crystal & functional & remark & predicted gap with tail states [eV] \\
\hline
Si$_{0.71}$Ti$_{0.17}$Ta$_{0.12}$O$_{2.06}$ glass & ML-DFT (r2SCAN) & a learned potential made the glass & 3.7 \\